Estimated by a model fitted to DFT

[ML-predicted HSE06] α-quartz silicon(IV) oxide (P3₂21), I(O)-Mg(Si) associate: E_b for I(O)⁺ + Mg(Si)⁰ → (I(O)–Mg(Si))⁺ (energy released on pairing) = 4.54 eV
[ML-HSE06] aluminium arsenide, Mg(Al)-Hᵢ associate: E_b for Mg(Al)⁻ + Hᵢ⁻ → (Mg(Al)–Hᵢ)²⁻ (energy released on pairing) = -0.34 eV